ML-r²SCAN predicts that KScO2 (potassium scandium oxide) (space group R-3m) has a compression modulus of 110 GPa.
ML-r2SCAN with HSE06's shift gives non-crystalline Y2O3-Al2O3-P2O5 (36 mol% Al2O3 and 12 mol% P2O5, balance Y2O3) (remark: a learned potential made the glass; this method failed a lab check) a predicted Tauc bandgap Eg of 5.90 eV.
ML-r²SCAN gives GaTa3Si6N14 (space group Cmcm) a me* of 0.84 m_0.
ML-r2SCAN+U gives ordered Ca2CrW0.5Mo0.5O6 (space group R-3m) a me* of 1.42 m_0.
ML-r²SCAN gives the (010) face of intermetallic Ca3Ni2Sn3 (space group Cmcm) a γ_surf of 0.60 J m⁻².
ML-r2SCAN with HSE06's shift gives non-crystalline Te49Si43Ge8 (remark: a learned potential made the glass; this method failed a lab check) a predicted Tauc bandgap Eg of 1.01 eV.
ML-r2SCAN, quasi-harmonic to first order gives Nb4Ca2SeO13 (space group P-31m) a direction-averaged linear expansion coefficient αL(300 K) computed with the r2SCAN functional of 7.8 ppm/°C.
an ML model of the study of adsorption in HSE06+D4 (starting from r2SCAN's structures) gives the (01-15) face of intermetallic Sc3Be2AlCu14 (space group R-3m) an energy of adsorption of CO from the D4-corrected HSE06 hybrid functional of -1.75 eV.
ML-r²SCAN gives TaPd3 deposited on Si(111), with segregated S an interface energy E_int of -0.04 J m⁻².
ML-r2SCAN and r2SCAN+rVV10 gives CuInGeTe4Se (space group P21) a high-frequency dielectric constant of 12.0.
ML-HSE gives the H_{i} defect in Rb4ThMo4O16 (rubidium thorium molybdenum oxide) (space group C2/c) (remark: further charges may be stable) a (+/0) CTL above the VBM of 3.77 eV.
ML-r2SCAN+rVV10 gives amorphous Mg35Zn32Ga16In17 oxide (remark: a learned potential made the glass) a Young modulus of 108 GPa.
ML-r2SCAN+rVV10 predicts that non-crystalline GeO2/Li2O-doped SiO2 (12.2 mol% GeO2 and 11.1 mol% Li2O) (remark: a learned potential made the glass) has a formation energy of -2.75 eV per atom.
ML-r2SCAN+rVV10 gives Ba2IrBiN (barium iridium bismuth nitride) (space group P4/mmm) a bare plasma frequency ωpl of 4.51 eV.
ML-HSE06 + spin-orbit coupling predicts that ZnS0.1875Se0.8125/AlAs0.4375P0.5625 on InAs(110) (remark: this method failed a lab check) has a hole barrier from ZnS0.1875Se0.8125 into AlAs0.4375P0.5625 of -0.37 eV.
ML-HSE predicts that Cs10Ti6N15 (space group R-3c) has a predicted E_gap of 0.15 eV.
ML-r2SCAN+rVV10, quasi-harmonic to first order predicts that AgGaSi2P4 (space group Pc) has a direction-averaged linear expansion coefficient αL(300 K) computed with the r2SCAN functional of 5.7 ppm/°C.
ML-r²SCAN gives CsCo2Te3 (cesium cobalt telluride) (space group Cmcm) (remark: without LO-TO splitting) a highest phonon wavenumber at q = 0 (without LO–TO splitting) of 240 cm^-1.
ML-HSE06 + spin-orbit coupling predicts that GaAs/In0.3125Al0.6875As0.6875P0.3125, strained to AlAs (001) (remark: this method failed a lab check) has an electron barrier from GaAs into In0.3125Al0.6875As0.6875P0.3125 of 0.21 eV.
ML-r2SCAN+rVV10 gives the (100) face of SiSe2O6 (space group Pa-3) a valence band maximum below the vacuum level of 7.90 eV.
ML-r2SCAN with hybrid band edges gives an a-Ge0.6Mg0.4O1.1Al0.47 gate dielectric on GaN (remark: a learned potential made the glass; this method failed a lab check) a conduction band offset (Ge0.6Mg0.4O1.1Al0.47 relative to GaN) of 1.17 eV.
ML-r2SCAN+rVV10 predicts that non-crystalline Te48Ge23S16Si13 (remark: a learned potential made the glass) has a dens. of 4.46 g cm⁻³.
ML-r2SCAN+U+rVV10 gives FrUCl6 (space group C2/c) an E_f of -2.06 eV per atom.
ML-r2SCAN+rVV10 predicts that amorphous Zn41Sn41Ga18 oxide (remark: a learned potential made the glass) has a formation energy of -1.74 eV per atom.
ML-r2SCAN with HSE06 band edges gives the S_{Mg} defect in MgBeS2 (magnesium beryllium sulfide) (space group Pna21) (remark: further charges may be stable) a (0/−) CTL above the VBM of 2.32 eV.
ML-r²SCAN gives the (211) face of NaYZrO4 (sodium yttrium zirconium oxide) (space group Pbcm) (from the bulk band edges) a valence band maximum below the vacuum level of 6.03 eV.
ML-r2SCAN on a learned potential's paths predicts that migration of the Sr vacancy in Sr2TiO4 (strontium titanium oxide) (space group P21/c) (ion charge: 2, path: the easiest) has an Em of 1.66 eV.
ML-r2SCAN+rVV10 with HSE06 band edges predicts that 1L BiOCl on a Sb(01-12) electrode (remark: this method failed a lab check) has an n-SBH of -0.17 eV.
ML-r2SCAN+rVV10 predicts that 1L GaSe on a RhTe2 electrode has an unrelaxed separation energy per unit area of 0.26 J m⁻².
ML-HSE predicts that CsRbS3 (cesium rubidium sulfide) (space group P4cc) has a high-frequency dielectric constant of 3.37.
ML-r2SCAN+rVV10 with HSE06 band edges gives a film of TmOI(001) [P4/nmm] on Zr3GeO8(001) [I-42m] (remark: 4f levels left out) a hole barrier from TmOI into Zr3GeO8 of 1.95 eV.
ML-r2SCAN+rVV10 predicts that MgCuBaPo3 (space group Cmcm) has an E_f of -0.78 eV per atom.